We used a machine-learned model to estimate what the named method would give for every value below; these are not calculations or measurements. Some random noise has been added.

Evaluating the best-site segregation energy (interface minus semiconductor interior) for Al₂Hf₂O₇ on Si(100) with substitutional Ge at the interface (remark: an idealized interface; a learned potential made the glass) with surrogate r2SCAN meta-GGA gives -0.2 eV.
With the surrogate r2SCAN meta-GGA functional, the solute segregation energy (energy with the dopant at its preferred interface site less that with it in the semiconductor) for an interface between Al₂Si₂O₇ and Ge(100) containing a single H interstitial (remark: an idealized interface; a learned potential made the glass) works out to -2.09 eV.
For an interstitial Hf atom at an interface site in the RhSn/Si(111) stack (remark: an idealized interface), the segregation energy per atom (most stable interface position minus a position inside the semiconductor) expected from surrogate r2SCAN meta-GGA is about -3.4 eV.
Using surrogate r2SCAN meta-GGA, we find that the segregation energy (best interface site versus semiconductor bulk, negative values favour pile-up) for Te on the Si sublattice at the boundary between Si(100) and a film of ScPd₂Ga (remark: an idealized interface) is -2.07 eV.
The surrogate r2SCAN meta-GGA data give the best-site segregation energy (interface minus semiconductor interior) for the B_Ge substitutional defect at an interface site in the NiSi₂/Ge(111) stack (remark: an idealized interface) as about 0.8 eV.
In the surrogate r2SCAN meta-GGA description of the Ti_i defect where CuAl₂ meets Si(100) (remark: an idealized interface), the dopant segregation energy is -1.6 eV.
The surrogate r2SCAN meta-GGA result for the best-site segregation energy of the Zn_Ge substitutional defect at the interface between ZrGe and Ge(111) (remark: an idealized interface) is -0.9 eV.
As for W at an interstitial site at the junction of YGe (CrB type) and SiGe(100) (remark: an idealized interface), the interface segregation energy (lowest-energy interface site minus semiconductor bulk site) with surrogate r2SCAN meta-GGA comes out at -2.1 eV.
Based on surrogate r2SCAN meta-GGA, the segregation energy (final minus initial energy as the dopant leaves the semiconductor interior for the best interface site) for one B atom in an interstitial position at the junction of Cu and Si(100) (remark: an idealized interface) is estimated at about -2.8 eV.
What does surrogate r2SCAN meta-GGA give for the dopant segregation energy (positive if the dopant prefers the semiconductor interior to every interface site) of substitutional Te placed at the NiGa-on-SiGe(100) interface (remark: an idealized interface)? -1.66 eV.
According to surrogate r2SCAN meta-GGA, the segregation energy (best interface site versus semiconductor bulk, negative values favour pile-up) for Be at a site normally held by Si at the junction of YGe and Si(111) (remark: an idealized interface) equals -1.74 eV.
For the interface segregation energy (referenced to the dopant inside the semiconductor, negative if the best interface site attracts it) of Al at an interstitial site at the junction of Pt₂Si and Si(110) (remark: an idealized interface), surrogate r2SCAN meta-GGA yields -2.50 eV.
Checked the surrogate r2SCAN meta-GGA segregation energy for the vanadium interstitial in the interfacial region of ZrSi₂/Si(110) (remark: an idealized interface) and got about -2.2 eV.
